Surrogate-model predictions

ML-estimated HSE06 predicts that a single Ni atom replacing Zr and substitutional Mg on the Zr site side by side in monoclinic ZrO2 (P21/c) has a binding energy (positive if they attract) (Mg_Zr(-2) + Ni_Zr(0) → Mg_Zr–Ni_Zr(-2)) of 0.48 eV.
ML-hybrid DFT (HSE06) predicts that a vacancy of Si next to interstitial vanadium (V, which isn't a vacancy) in 3C-SiC (F-43m) has an E_b ((V_Si–vanadium_i)⁺ formed from V_Si⁰ + vanadium_i⁺, energy cost of separating the pair) of 4.18 eV.
ML-predicted HSE06 predicts that Ba on Hf's site next to P on Hf's site in monoclinic HfO2 (P21/c) has a complex binding energy with E_F at mid-gap of 1.6 eV.
estimated HSE06 predicts that the In_Zn-F_i complex in ZnTe (F-43m) has a neutral complex dissociation energy of 2.53 eV.
estimated HSE06 predicts that the Ca-on-B substitution next to B occupying one N site in h-BN (P63/mmc) has a fixed-charge binding energy for B_N(+1) + Ca_B(+1) + h⁺ → B_N–Ca_B(+3) of 4.32 eV.
estimated HSE06 predicts that Fe at an interstitial site paired with the Sb-on-Si substitution at nearest-neighbour distance in silicon has a neutral binding energy of 0 eV.
ML-estimated HSE06 gives a single Sc atom replacing Ga with the Ta-on-Ga substitution as its nearest neighbour in wurtzite GaN a binding energy (positive if they attract) (Sc_Ga(0) + Ta_Ga(+1) → Sc_Ga–Ta_Ga(+1)) of 0.27 eV.
ML-predicted HSE06 predicts that Ca on Ga's site next to Si on Ga's site in β-Ga2O3 has a binding energy (positive if they attract) (between neutral defects) of 3.98 eV.
ML-estimated HSE06 predicts that a sulfur atom occupying a carbon site next to interstitial fluorine in diamond has a Fermi-level-dependent binding energy at the valence band's top of 2.75 eV.
ML-predicted HSE06 predicts that the P-on-Si substitution adjacent to Zn on the Si sublattice in orthorhombic Si2N2O has a E_B (neutral) of 5.6 eV.
ML-HSE06 predicts that B at a site normally held by Al and C substituting for O on neighbouring sites in θ-Al2O3 has an energy released by the reaction B_Al(0) + C_O(0) → B_Al–C_O(0) of 0.79 eV.
ML-HSE06 predicts that a Na interstitial beside a vacant N site in β-Si3N4 (P63/m) has a binding energy associated with v_N(-2) + Na_i(+1) → v_N–Na_i(-1) of 3.1 eV.
surrogate HSE06 predicts that a nearest-neighbor pair of an extra, interstitial oxygen atom and aluminum at a tungsten site in 2H-WSe2 has a binding energy (Fermi level at mid-gap) of 0.43 eV.
ML-predicted HSE06 predicts that the O_As-Cu_i pair in zinc-blende GaAs (F-43m) has a neutral-state association energy of 1.51 eV.
ML-predicted HSE06 gives Nb on Si's site next to interstitial O in α-quartz SiO2 a binding energy (positive if they attract) (Nb_Si(+1) + O_i(-2) → Nb_Si–O_i(-1)) of 4.07 eV.
surrogate HSE06 predicts that Ca at a site normally held by W directly beside Ta occupying one W site in 2H-WS2 (P63/mmc) has a stabilization energy of the pair in Ca_W(-1) + Ta_W(-1) → Ca_W–Ta_W(-2) of -0.32 eV.